formula; theory; remark; predicted optical band gap (Tauc) [eV]
glassy (B2O3)0.328(Y2O3)0.272(SnO2)0.4; ML-r2SCAN with HSE06's shift; "a learned potential made the glass; this method failed a lab check"; 4.50